| compound | symmetry | case | functional | result |
|---|---|---|---|---|
| Cr3 Cu4 In2 Se16 Ti2 Zr1 (100) surface | C2, #5 | - | ML-BEEF-vdW, on RPBE's structures | BEEF-vdW hydrogen adsorption energy E_ads 0.19 eV |
| La2Al3Si | P6/mmm | (0001) surface | an ML model of the study of adsorption in HSE06 (starting from r2SCAN+rVV10's structures) | DFT-HSE06 adsorption energy of atomic oxygen -2.50 eV |
| Ca1 In5 Ru1 (001) surface | P4/mmm, #123 | - | ML-RPBE | energy of hydrogen adsorption with the revised Perdew–Burke–Ernzerhof (RPBE) functional 0.04 eV |
| Hf1 N2 Nb1 (311) surface | P4/mmm, #123 | - | ML-RPBE | energy of nitrogen adsorption with the revised Perdew–Burke–Ernzerhof (RPBE) functional -0.23 eV |
| Nb1 Pd1 Sn1 (101̄3) surface | P6₃/mmc, #194 | - | ML-BEEF-vdW, on RPBE's structures | BEEF-vdW hydrogen adsorption energy E_ads -0.44 eV |
| Ag12CdS6 | R-3 | (10-11) surface | an ML model of the study of adsorption in HSE06 (starting from r2SCAN's structures) | energy of adsorption of CO from the Heyd–Scuseria–Ernzerhof (HSE06) functional -0.23 eV |
| Sc6Mg6ReAu11Sn12 | Pm | (100) surface | an ML model of the study of adsorption in HSE06+D4 (starting from r2SCAN+rVV10's structures) | CO adsorption energy (HSE06+D4) -1.20 eV |
| Mg3 Mo1 S6 (1̄11) surface | P1̄, #2 | - | ML-RPBE | ΔE_ads(CO) at the RPBE level -0.36 eV |
| C1 N2 O3 Ti6 (001) surface | C2/m, #12 | - | ML-r2SCAN | H adsorption energy (r2SCAN) -0.79 eV |
| Ni1 Pt5 (023) surface | C2/m, #12 | - | ML-r2SCAN | H adsorption energy (r2SCAN) -0.58 eV |
| La3 Mg7 Ni4 (001) surface | C2/m, #12 | - | ML-RPBE | energy of oxygen adsorption with the revised Perdew–Burke–Ernzerhof (RPBE) functional -2.25 eV |
| O2 Ti1 (101) surface | I4₁/amd, #141 | - | ML-RPBE | energy of carbon adsorption with the revised Perdew–Burke–Ernzerhof (RPBE) functional 4.70 eV |
| Al2 B6 Ni20 V1 (111) surface | Fm3̄m, #225 | - | ML-r2SCAN | S adsorption energy (r2SCAN) -2.16 eV |
| Al1 Co2 Si2 (0001) surface | P3̄m1, #164 | - | ML-RPBE | energy of hydrogen adsorption with the revised Perdew–Burke–Ernzerhof (RPBE) functional -0.18 eV |
| Au5 Ge4 Ni6 Ti2 (001) surface | P4̄2m, #111 | - | an ML model of the study of adsorption in HSE06+D4 (starting from r2SCAN's structures) | chlorine adsorption energy E_ads at the HSE06-D4 level -0.40 eV |
| MnIn2Zr2Se6 | C2/m | (20-3) surface | ML-RPBE | energy of hydrogen adsorption with the revised Perdew–Burke–Ernzerhof (RPBE) functional 0.83 eV |
| B2 Ir5 Mg2 Sn1 (110) surface | P4/mbm, #127 | - | ML-RPBE | energy of sulfur adsorption with the revised Perdew–Burke–Ernzerhof (RPBE) functional -1.58 eV |
| Bi2 Ca1 O1 Ti2 (001) surface | P4/mmm, #123 | - | an ML model of the study of adsorption in HSE06 (starting from r2SCAN's structures) | energy of adsorption of H₂O from the Heyd–Scuseria–Ernzerhof (HSE06) functional -0.67 eV |
| Cu1 Mg2 Ta3 (001) surface | P4/nmm, #129 | - | ML-r2SCAN | H adsorption energy (r2SCAN) -0.20 eV |
| Ca3 Fe3 In17 Rh12 Y3 (001) surface | Immm, #71 | - | ML-r2SCAN | H adsorption energy (r2SCAN) -0.58 eV |
| Hf2ZrNi4Si4 | Immm | (100) surface | ML-RPBE | energy of hydrogen adsorption with the revised Perdew–Burke–Ernzerhof (RPBE) functional -0.81 eV |
| Fe6 Ga6 Y1 (011) surface | Immm, #71 | - | ML-RPBE | energy of hydrogen adsorption with the revised Perdew–Burke–Ernzerhof (RPBE) functional -0.56 eV |
| Ga6 Sc1 (101̄) surface | P2₁/m, #11 | - | ML-RPBE | energy of hydrogen adsorption with the revised Perdew–Burke–Ernzerhof (RPBE) functional 0.09 eV |
| BaIrGa3 | P4/nmm | (100) surface | ML-RPBE | energy of oxygen adsorption with the revised Perdew–Burke–Ernzerhof (RPBE) functional -0.91 eV |
| Hf1 Ir1 Pd1 Zn1 (110) surface | F4̄3m, #216 | - | ML-BEEF-vdW, on RPBE's structures | BEEF-vdW hydrogen adsorption energy E_ads -0.48 eV |
| In2 Se2 Te1 (110) surface | I4₁md, #109 | - | an ML model of the study of adsorption in HSE06 (starting from r2SCAN+rVV10's structures) | energy of adsorption of CO from the Heyd–Scuseria–Ernzerhof (HSE06) functional -0.25 eV |
| V2Si | P-3m1 | (10-11) surface | ML-r2SCAN | H adsorption energy (r2SCAN) -1.13 eV |
| Be12 Ir3 La2 Nb1 (101̄0) surface | P6/mmm, #191 | - | ML-RPBE | energy of oxygen adsorption with the revised Perdew–Burke–Ernzerhof (RPBE) functional -2.57 eV |
| SrPdGa | P21/c | (010) surface | ML-RPBE | energy of hydrogen adsorption with the revised Perdew–Burke–Ernzerhof (RPBE) functional -0.22 eV |
| Hf1 Pd6 Sb1 (111) surface | P4/mmm, #123 | - | an ML model of the study of adsorption in HSE06+D4 (starting from r2SCAN's structures) | carbon adsorption energy E_ads at the HSE06-D4 level 2.93 eV |
| Ba1 Os2 Si2 (112) surface | I4/mmm, #139 | - | ML-RPBE | ΔE_ads(OH) at the RPBE level -1.07 eV |
| B2 Er1 Ir3 (101̄1) surface | P6/mmm, #191 | - | ML-BEEF-vdW, on RPBE's structures | BEEF-vdW oxygen adsorption energy E_ads -1.34 eV |